Output of a DFT surrogate for materials that may not exist (not first-principles results).

[ML-DFT (r2SCAN)] SrNa₂GeS₄ (I222, No. 23): largest longitudinal g = 123 mV m/N
[ML-DFT (r2SCAN)] Sn₄Au₂Ga₅ (P2/m, No. 10): reflectance (dip in reflectance) = 74.5 %
[ML-r²SCAN+rVV10] Si₃BP₅ (P4/mmm, No. 123): resistivity times mean free path along worst axis = 129 ×10⁻¹⁶ Ω m²
[ML-r²SCAN+rVV10] Al₃Si₄Sb₃ (Imm2, No. 44), (100)-oriented surface: estimated gap at face = 0.31 eV
[ML-DFT (r2SCAN)] Ga₃ZrN₂ (Immm, No. 71), (001)-oriented surface: tensile surface stress averaged over directions = 1.71 N/m
[ML-r²SCAN+rVV10 shifted to the HSE06 gap] Li₂ZrCl₅F (I4mm, No. 107): efficiency of an ideal solar cell 0.5 μm thick by direct absorption = 0.0 %
[ML-DFT (r2SCAN)] α-barium hexafluorozirconate, T/K = 300: median speed (heat carriers) = 1.90 km/s
[ML-DFT (r2SCAN)] ZnMnSn (F-43m, No. 216): magnetisation = 0.000 T